Machine-learning estimates, not calculations

Ti<sub>5</sub>Si<sub>3</sub>(10-10)/IrO<sub>2</sub>(100) interface
functional: surrogate r2SCAN+rVV10
work of separation per unit area: 5.82 J m⁻²

Au(100)/PdHg(101) interface
functional: surrogate r2SCAN+rVV10
work of separation per unit area: 2.32 J m⁻²

TiO(20-1)/TiAl(110) interface
functional: surrogate r2SCAN+rVV10
work of separation per unit area: 3.11 J m⁻²

Mo(110)/Pd<sub>2</sub>Si(10-10) interface
functional: surrogate r2SCAN+rVV10
work of separation per unit area: 4.23 J m⁻²

NbP(001)/LaPd<sub>3</sub>(100) interface
functional: surrogate r2SCAN+rVV10
work of separation per unit area: 4.05 J m⁻²

YSi(010)/Tb<sub>2</sub>O<sub>2</sub>Te(101) interface
functional: surrogate r2SCAN+rVV10
remark: this method failed a lab check: work of separation
work of separation per unit area: 1.52 J m⁻²

Au(001)/TiO<sub>2</sub>(101) (anatase structure)
functional: surrogate r2SCAN+rVV10
remark: this method failed a lab check: a work of adhesion's change between two substrates
interface separation energy: 0.55 J m⁻²

Ag(110)/CaAg(010) interface
functional: surrogate r2SCAN+rVV10
work of separation per unit area: 1.94 J m⁻²

Nb<sub>5</sub>N<sub>6</sub>(0001)/BaAgP(0001) interface
functional: surrogate r2SCAN+rVV10
remark: this method failed a lab check: work of separation
work of separation per unit area: 1.77 J m⁻²

WSi<sub>2</sub>(110)/ZnGeN<sub>2</sub>(010) interface
functional: surrogate r2SCAN+rVV10
remark: this method failed a lab check: work of separation
work of separation per unit area: 2.37 J m⁻²

P63/mmc Ti2AlN(0001) on I4/mmm Hf3Te2(001)
functional: surrogate r2SCAN+rVV10
work of separation per unit area: 2.13 J m⁻²

NbRh<sub>3</sub>(110)/WS<sub>2</sub>(0001) interface
functional: surrogate r2SCAN+rVV10
remark: this method failed a lab check: work of separation
work of separation per unit area: 1.67 J m⁻²

Mo(110)/Li<sub>2</sub>CO<sub>3</sub>(001) (zabuyelite structure)
functional: surrogate r2SCAN+rVV10
remark: this method failed a lab check: a work of adhesion's change between two substrates
interface separation energy: 0.51 J m⁻²

CuSe<sub>2</sub>(101)/TbAs(100) interface
functional: surrogate r2SCAN+rVV10
work of separation per unit area: 0.75 J m⁻²

SnF<sub>3</sub>(111)/ZnTe(110) interface
functional: surrogate r2SCAN+rVV10
work of separation per unit area: 0.2 J m⁻²

Tc(10-10)/Fe(100) interface
functional: surrogate r2SCAN+rVV10
work of separation per unit area: 4.77 J m⁻²

FeB(001)/Ni<sub>2</sub>B(101) interface
functional: surrogate r2SCAN+rVV10
work of separation per unit area: 3.75 J m⁻²

Pnma Co2Si(001) on Fm-3m DyH2(111)
functional: surrogate r2SCAN+rVV10
work of separation per unit area: 2.46 J m⁻²

Al(111)/SiO<sub>2</sub>(110) (rutile structure)
functional: surrogate r2SCAN+rVV10
remark: this method failed a lab check: a work of adhesion's change between two substrates
interface separation energy: 0.82 J m⁻²

NiSi(111)/BiCuS<sub>2</sub>(001) interface
functional: surrogate r2SCAN+rVV10
remark: this method failed a lab check: work of separation
work of separation per unit area: 1.69 J m⁻²

Cr<sub>5</sub>B<sub>3</sub>(101)/ZnGeP<sub>2</sub>(100) interface
functional: surrogate r2SCAN+rVV10
remark: this method failed a lab check: work of separation
work of separation per unit area: 3.11 J m⁻²

body-centered cubic W(110)/HfIr<sub>3</sub>(100) interface
functional: surrogate r2SCAN+rVV10
work of separation per unit area: 6.36 J m⁻²

Li(110)/Zr-terminated CaZrO<sub>3</sub>(010) (orthorhombic perovskite structure)
functional: surrogate r2SCAN+rVV10
remark: this method failed a lab check: a work of adhesion's change between two substrates
interface separation energy: 1.19 J m⁻²

ZrW<sub>2</sub>(110)/SrN<sub>2</sub>O<sub>6</sub>(110) interface
functional: surrogate r2SCAN+rVV10
remark: this method failed a lab check: work of separation
work of separation per unit area: 2.99 J m⁻²